Approximate values: calculated results with some random noise added.

Approximate DFT-r2SCAN puts the transition level above valence band (+1/0) for gallium-site iron complexed with gallium-site silicon in β-Ga$_{2}$O$_{3}$ (C2/m, #12) at 2.73 eV.
Turning to a carbon self-interstitial complexed with oxygen in an interstitial position in 4H-SiC, the approximate DFT-r2SCAN transition level above valence band (0/-1) amounts to 2.62 eV.
Applied to the boron dopant replacing silicon at site 2 of atomic plane 4 (coordinated by 4 Si) at the interface between silicon and amorphous Ti$_{0.50}$Si$_{0.50}$, sample 10, approximate r2SCAN (VASP, relaxed, cells: 4, k points: 1) gives the shift of the electron barrier as 0.74 eV.
Based on approximate HSE06+SOC, the shift of the electron barrier for the gallium dopant replacing silicon at site 1 of atomic plane 5 (coordinated by 4 Si) at the interface between silicon and amorphous Ti$_{0.50}$Si$_{0.50}$, sample 7 is estimated at 1.03 eV.
The predicted binding energy (positive if they attract) (Ga_Si(-1) + Si_C(0) → Ga_Si–Si_C(-1)) for silicon-site gallium complexed with a silicon-on-carbon antisite in 4H-SiC (P6$_{3}$mc, #186) (remark: Ga_Si–Si_C can rearrange into a lower defect), using approximate DFT-r2SCAN, is 0.60 eV.
Modelling substitutional Se_Si on the film side of the a-Ti$_{0.50}$(Si,Ge)0.50/Si$_{0.5}$Ge$_{0.5}$ interface (wide sample 9, site 20, coordination: 6 Ti + 1 Si) with approximate r2SCAN (VASP, relaxed), one finds that the shift of the electron barrier is -0.03 eV.
Within approximate DFT-r2SCAN, the segregation energy (from the interior of InP) for In$_{0.5}$Ga$_{0.5}$As on InP(001) with H incorporated interstitially at the interface (incorporated dose: 1.43x10^14 at/cm2) comes to -0.03 eV.
According to approximate DFT-r2SCAN, the lowest energy found relative to the nearest pair (charge +1, 4.68 Å apart) for Ga on Zn's site next to Mg on Zn's site in InGaZnO4 (P2/m, an ordered alloy) equals 0.19 eV.
System: Sn on Ga's site next to a vacancy of N in wurtzite GaN (P63mc); functional: approximate DFT-HSE06; binding energy (positive if they attract) (Fermi level at mid-gap): about 0.37 eV.
The approximate DFT-r2SCAN free energy of segregation to grain boundaries for Pd in hcp Co at 800 K is about -0.2 eV.
For reference, the approximate DFT-HSE06 binding energy (positive if they attract) (Li_Zn(-1) + N_O(0) → Li_Zn–N_O(-1)) for zinc-site lithium complexed with oxygen-site nitrogen in wurtzite ZnO (remark: Li_Zn probably holds its hole too weakly here) is about 0.29 eV.
